Properties predicted by machine learning for possibly hypothetical materials:

Q: What does ML-r²SCAN give for michenerite (PdBiTe)?
A: The estimated band gap is 0.00 eV.